# Machine-learning estimates

Within ML-DFT-PBEsol, a (112)-oriented CaAu2Ga2 surface (I4/mmm) is found to have an E_vac − E_F of 4.1 eV.

a (0001)-oriented Mg5TiGa2Pd surface (P3m1) was studied in ML-DFT-r2SCAN, where its E_vac − E_F equals 3.4 eV.

a (100)-oriented ScPd2 surface (Fd-3m) was studied in ML-r2SCAN+rVV10, where its E_vac − E_F equals 3.9 eV.

Within ML-DFT-r2SCAN, a (10-2)-oriented In4Ga6Si5Ru15 surface (P2/m) is found to have an E_vac − E_F of 4.6 eV.

Within ML-DFT-r2SCAN, a (112)-oriented TiRh4Si5 surface (P4/mmm) is found to have an E_vac − E_F of 4.7 eV.

Within ML-DFT-r2SCAN, a (001)-oriented Bi5AsS4 surface (P4/nmm) is found to have an E_vac − E_F of 4.3 eV.

The (100) surface of Be3BAs4 (I-42m) was studied in ML-DFT-r2SCAN, where its E_vac − E_F equals 5.1 eV.

The (411) surface of Mo (I-43m) was studied in ML-DFT-r2SCAN, where its E_vac − E_F equals 4.0 eV.

Within ML-DFT-r2SCAN, a (001)-oriented TbMnSi2Ni3Sb surface (I4/mmm) is found to have an E_vac − E_F of 3.7 eV.

Within ML-DFT-r2SCAN, the (001) surface of Be3Os2O7 (I4/mmm) is found to have an E_vac − E_F of 5.0 eV.

Within ML-DFT-r2SCAN, a (01-12)-oriented Nb2CTeSe surface (P3m1) is found to have an E_vac − E_F of 4.7 eV.

a (0001)-oriented LuPdO surface (P63/mmc) was studied in ML-DFT-r2SCAN, where its E_vac − E_F equals 4.6 eV.